According to ML-r2SCAN+rVV10, V_In× in Sm₃In₃Se₁₁S₁₀ (space group Pnma) (In-rich conditions) has a defect formation enthalpy ΔHf of 3.29 eV. At the ML-r2SCAN level, Al₈InGe₈As₉ (space group F4̄3m) (T/K = 300) shows a lattice thermal conductivity without isotope scattering of 28.5 W/(m K). At the ML-r2SCAN+rVV10 level, P-3m1 CaO2H2(0001) on Cmcm DyCl3(010) (remark: this method failed a lab check) shows an ideal work of separation (W_sep) of 0.15 J/m2. According to an ML model of a dielectric-dependent hybrid with spin–orbit coupling, CaHfO3/SrSnO3 on SrSnO3(001) (remark: this method failed a lab check) has a ΔEc (SrSnO₃ relative to CaHfO₃) of -2.64 eV.